ML-r2SCAN meta-GGA predicts that crystalline ZrC/a-HfSiO<sub>4</sub>, with 7 interfacial O atoms per nm² (remark: a learned potential made the glass) has a unrelaxed work of separation of 1.41 J/m². ML-HSE06 hybrid DFT predicts that AcO<sub>2</sub> in C2/m has a predicted band gap of 5.12 eV. ML-r2SCAN+rVV10 gives Mn<sub>3</sub>Cd<sub>2</sub>Si<sub>5</sub>Ag<sub>10</sub>S<sub>20</sub> in P2 a mean electron effective mass of 0.28 electron masses. ML-r2SCAN and r2SCAN+rVV10 gives BaLaAgTe<sub>3</sub> in Cmcm a static dielectric constant of 15.0.